These calculated values have been blurred a little, so none is exact.

With approximate HSE06 + spin-orbit coupling, the electron barrier from the first layer into the second for the In0.5Ga0.5As/In0.9375Ga0.0625As0.5625P0.4375 interface, pseudomorphic on InP(001) is about -0.11 eV.
The predicted lowest energy found relative to the nearest pair (charge 0, 4.09 Å apart) for N on O's site next to Si on Ga's site in InGaZnO4 (P2/m, an ordered alloy), using approximate r²SCAN, is about 0.19 eV.
In this work, the binding energy (positive if they attract) (between neutral defects) for Ga on Si's site next to Mg on Si's site in 4H-SiC (P63mc) at the approximate HSE level is 0.73 eV.
What does approximate r2SCAN with hybrid band edges give for the electron barrier of Si with an amorphous Ta0.6Si0.4O2.3 overlayer (remark: a learned potential made the glass; this method failed its lab check)? about 0.70 eV.
For the hole barrier from the lower sheet into the upper of phosphorene on PdSe2 (remark: this method failed a lab check: barrier for holes), approximate r2SCAN+rVV10 with HSE06 band edges yields -1.0 eV.
In the approximate HSE description of a pair made of a C substitutional on O and a W substitutional on In in bixbyite diindium trioxide (remark: the host may rearrange around C_O–W_In(+8); C_O–W_In(+8) may not be converged; C_O(+6) may not be converged; a level of C_O–W_In may be missing), the binding energy (positive if they attract) (Fermi level at the host's own trapped hole's level) is about -6.04 eV.
Approximate r²SCAN upper bound on the migration barrier (within the (2 0 -1) plane) for Pd diffusing interstitially in β-gallium sesquioxide (C2/m, charge state 0): 2.51 eV.
The approximate HSE number for the binding energy (positive if they attract) (F_i(-1) + H_i(+1) → F_i–H_i(0)) of a pair made of F at an interstitial site and H at an interstitial site in bixbyite diindium trioxide (Ia-3) (remark: F_i can rearrange into a lower defect) is about 0.91 eV.
Our approximate HSE estimate of the migration barrier (along [1 0 0]) for Ag diffusing interstitially in ordered ferroelectric hafnium zirconate (Pc, charge state +2, unpaired electrons: 1) is about 1.04 eV.
If approximate r²SCAN is used for P diffusing interstitially in corundum aluminum(III) oxide (R-3c, charge state +5) (remark: r2SCAN's barrier changed by +0.91 eV from the smaller supercell to the larger, so it may not be converged in the cell's size), the resulting migration barrier (in all three dimensions) is about 4.0 eV.
For the vacancy formation energy for diffusion of the Cu_Ta-Vac_Ta complex in bcc elemental tantalum (Im-3m), the approximate r²SCAN value is about 3.5 eV.
Approximate HSE metastable transition level above valence band (0/-1) for a pair made of a F substitutional on O and a F substitutional on O in monoclinic HfZrO4 (hafnium zirconate) (Pc, alloy in an ordered configuration): about 5.13 eV.
The approximate HSE data give the metastable transition level below conduction band (0/-1) for a pair made of a substitutional Be dopant and a C self-interstitial in cubic C (carbon) (Fd-3m) (remark: Be_C–C_i(0) has rearranged away from the named sites) as about 0.62 eV.
